* trigonal MgO$_2$H$_2$(0001) with an orthorhombic LaRh(111) overlayer: ML-r²SCAN+rVV10 with HSE06 band edges (remark: this method failed a lab check) Schottky barrier height for electrons 1.68 eV
* Sn3CoGa in C2/c: ML-r²SCAN ΔE$_f$ 0.07 eV atom⁻¹
* Si$_{1-x}$Ge$_x$ (x = 0.6875)/Zn$_x$Mg$_{1-x}$S (x = 0.3125) heterostructure on a (001) Si$_{0.5}$Ge$_{0.5}$ substrate: ML-HSE06 with spin–orbit coupling (remark: this method failed a lab check) conduction band offset (Zn$_{0.3125}$Mg$_{0.6875}$S relative to Si$_{0.3125}$Ge$_{0.6875}$) 0.26 eV
* Mn2SnS4 in Cmmm, (131) surface, from the bulk band edges: ML-r²SCAN IP 5.58 eV
* rhombohedral InSe(0001) with a rutile IrO$_2$(100) overlayer: ML-r²SCAN+rVV10 with HSE06 band edges (remark: this method failed a lab check) Schottky barrier height for electrons 0.68 eV
* rhombohedral Y$_2$C(0001)/trigonal SiO$_2$(10-10): ML-r²SCAN+rVV10 (remark: this method failed a lab check) interfacial work of separation 3.48 J m-2
* Pb$_4$Sn$_2$Ba$_9$S$_{21}$ in P-1: ML-r²SCAN ΔE$_f$ -1.47 eV atom⁻¹
* Sn$_7$InZr$_4$ in I-4m2: ML-r²SCAN shear modulus μ 57 GPa
* PdSbS$_3$ in C2/m: ML-r²SCAN+rVV10 and PBEsol+U total (electronic + ionic) dielectric constant 29.7
* Lu3Sc3Rh2N8 in I-4m2, (001) surface: ML-r²SCAN specific surface energy 1.25 J m-2
* stack with Ta oxide between amorphous SiO$_2$ and amorphous HfO$_2$ at a coverage of 10.9×10¹⁴ cations/cm²: ML-r²SCAN (remark: a learned potential made the glass; this method failed a lab check; the HfO2 is largely crystalline) threshold voltage shift -0.220 V
* amorphous Ge$_8$Sb$_{20}$Te$_{14}$Se$_{58}$ (at.%): ML-r²SCAN+rVV10 (remark: a learned potential made the glass) formation energy -0.11 eV atom⁻¹
* BiPd$_2$Ca$_3$ in P-3m1: ML-r²SCAN+rVV10 ΔE$_f$ -0.76 eV atom⁻¹
* Ni$_2$CaSi$_2$ in Cmc2$_1$, (010) surface plane: ML-r²SCAN specific surface energy 1.37 J m-2
* TlBa2TbCu2O7 in P4/mmm: ML-HSE06 ε$_∞$ 4.94
* HfBeN$_2$ in I4$_1$/amd: ML-HSE06 ε$_∞$ 7.05